Rough figures, taken from calculations and perturbed at random

## polar orthorhombic HfO<sub>2</sub> in Pca2<sub>1</sub>, migration of the La<sub>Hf</sub>–V<sub>Hf</sub> pair, 5- charge state
approximate r2SCAN results
remark: The r2SCAN search in 96 sites also met a path whose top is at only about 2.7 eV
barrier to migration along the (0 1 0) plane: 2.79 eV

## zinc-blende ZnSe in F-43m, migration of the Cl<sub>Se</sub>–V<sub>Se</sub> pair, 1+ charge state
approximate r2SCAN results
E<sub>m</sub> (3D): 2.04 eV

## ordered ferroelectric Hf<sub>0.5</sub>Zr<sub>0.5</sub>O<sub>2</sub> in Pc, gallium interstitial migration, 3+ charge state
approximate HSE06 results
[1 0 0] migration barrier: 2.52 eV

## tetragonal SrTiO<sub>3</sub> in I4/mcm, antimony interstitial migration, 3+ charge state
approximate r2SCAN results
remark: At the highest saddle the closed shell isn't the lowest electronic state
E<sub>m</sub> (3D): 2.49 eV

## ordered zinc-blende Si<sub>0.5</sub>Ge<sub>0.5</sub> in F-43m, nickel interstitial migration, neutral charge state
approximate r2SCAN results
E<sub>m</sub> (3D): 0.42 eV